Output of a DFT surrogate for materials that may not exist (not calculations).

[ML-DFT (r2SCAN)] amorphous Ga45La31Al24 oxide (remark: a learned potential made the glass): formation energy = -2.93 eV/atom